Estimates, from a fitted model

For each compound: ML-estimated band gap energy [electron-volts]; ML-estimated melting point [K]
Tl2In2Te0.3Se0.7O3 | 1.78 1189
CaPdI3.85Br0.15O12 | 1.99 761
V2Fe3S8 | 0.46 1269
Fe0.29Co0.71S | 0.64 1358
terbium europium copper telluride TbEuCuTe3 | 1.16 1402
PdFSe | 1.35 867
Sr3GeBi2S8 | 1.68 1267
NdH5S2O8 | 6.68 642
TiAl3Fe2P3O17 | 2.80 1426
cadmium silver tin telluride CdAg2SnTe4 | 0.70 923
Sm4(GeO4)3 | 5.08 1974
Ca2GeS4 | 2.96 1472
Cs0.1TlCu0.9S2 | 1.23 834
Mg0.75Ba0.25SiO3 | 7.33 1654
lanthanum tin titanium oxide La2SnTiO6 | 2.24 1763
Al2In2AgS3Br7 | 2.84 661